Surrogate-model predictions

{"formula": "monoclinic HfO2", "sg": "P21/c", "case": "Be on Hf's site next to Cd on Hf's site", "xc": "surrogate HSE06", "remark": "shallow levels aren't counted", "+1/0 level below the conduction band minimum [eV]": 5.19}